{"compound": "Mg17Rh2O4(PO4)11", "space_group": "P1", "method": "ML-r²SCAN+U", "rigidity modulus [GPa]": 55}
{"compound": "yttrium gallium fluoride YGaF6", "space_group": "C2/m", "system": "(201) facet, from the bulk band edges", "method": "ML-r²SCAN+rVV10", "ionisation energy [eV]": 10.59}
{"compound": "fcc Pt(111) on hexagonal InGaO3(11-20), fit 2", "method": "ML-r²SCAN+rVV10 with HSE06 band edges", "remark": "this method failed a lab check", "n-SBH [eV]": 0.80}
{"compound": "a-Nb16B9.9Al5.5Ca2.7O65.9", "method": "ML-r²SCAN+rVV10", "remark": "a learned potential made the glass", "Young modulus [GPa]": 67}
{"compound": "TaNi2 on GaN(0001)", "method": "ML-r²SCAN with HSE06 band edges", "remark": "this method failed a lab check", "n-SBH [eV]": 0.71}
{"compound": "Cd(10-10)–PbI2 monolayer interface", "method": "ML-r²SCAN+rVV10", "unrelaxed work of adhesion [J/m2]": 0.25}
{"compound": "Ca3WO6", "space_group": "Pmmm", "method": "ML-r2SCAN meta-GGA", "remark": "without LO-TO splitting", "ω_max(Γ) [cm⁻¹]": 826}
{"compound": "bilayer PbF4", "method": "ML-r²SCAN+rVV10", "remark": "this method failed a lab check", "work of separation W_sep [J/m2]": 0.437}
{"compound": "dihydrogen dioxide", "space_group": "P6_3/mmc", "system": "(11-20) facet, from the bulk band edges", "method": "ML-r2SCAN meta-GGA", "ionisation energy [eV]": 6.53}
{"compound": "a-SiAsSe (atomic ratio Si:As:Se = 10:24:66)", "method": "ML-r²SCAN+D3", "remark": "a learned potential made the glass", "ΔE_f [eV per atom]": -0.13}
{"compound": "LiBa3TaO6", "space_group": "R-3c", "system": "O vacancy", "method": "ML-r²SCAN+rVV10 with HSE06 band edges", "remark": "further charges may be stable", "charge-state transition level (+1/0) referenced to the VBM [eV]": 4.02}
{"compound": "Ti7H7BO3", "space_group": "Cc", "method": "ML-HSE06 hybrid DFT", "predicted energy band gap [eV]": 0.00}
{"compound": "C15H6CuN7S", "space_group": "Pmn2_1", "method": "ML-r²SCAN+rVV10", "ΔH_f [eV per atom]": 0.19}
{"compound": "CZGSe", "space_group": "I-42m", "method": "ML-r²SCAN and r²SCAN+rVV10", "ion-clamped dielectric constant": 11.4}
{"compound": "bismuth orthoniobate", "space_group": "Pnna", "system": "Al at an interstitial site (Al_i)", "method": "an ML model of the study of a defect (r²SCAN, against HSE06's band edges)", "remark": "further charges may be stable", "defect formation energy E_f (E_F at midgap, most favorable chemical potentials) [eV]": -0.14}
{"compound": "Co(0001)/MgAl2O4(001) interface", "method": "ML-r²SCAN+rVV10 with HSE06 band edges", "n-SBH [eV]": 3.30}
{"compound": "MgCd2Pd3Cl2O14", "space_group": "Pnma", "system": "(102) facet", "method": "ML-r2SCAN meta-GGA", "ionisation energy [eV]": 6.19}
{"compound": "sodium tantalum oxide Na7TaO6", "space_group": "P2_13", "system": "(100) facet", "method": "ML-r2SCAN meta-GGA", "γ_surf [J/m2]": 0.58}
{"compound": "a-Si25.2Y9.8O65", "method": "ML-r2SCAN meta-GGA", "remark": "a learned potential made the glass", "predicted bandgap energy with band tails included [eV]": 4.74}
{"compound": "InGaP (62.5% In)/AlAsP (93.75% P), pseudomorphic on GaAs(001)", "method": "ML-HSE06 + spin-orbit coupling", "remark": "this method failed a lab check", "band offset CBM(AlAs0.0625P0.9375) − CBM(In0.625Ga0.375P) [eV]": -0.30}
{"compound": "Ti-Rh-Au compound Ti5Rh4Au", "space_group": "Pmmm", "method": "ML-r2SCAN meta-GGA", "rigidity modulus [GPa]": 60}
{"compound": "lanthanum zinc fluoride LaZnF5", "space_group": "C2/c", "method": "ML-r2SCAN meta-GGA", "average electron effective mass [m0]": 0.87}
{"compound": "NbN(100)–α-In2Se3 monolayer (octahedral In down) interface", "method": "ML-r²SCAN+rVV10 with HSE06 band edges", "remark": "this method failed a lab check", "n-SBH [eV]": -0.41}
{"compound": "Zn4S(AsS4)2", "space_group": "P21/c", "system": "Zn vacancy", "method": "ML-r²SCAN with HSE06 band edges", "remark": "further charges may be stable", "charge-state transition level (0/−1) referenced to the VBM [eV]": 1.16}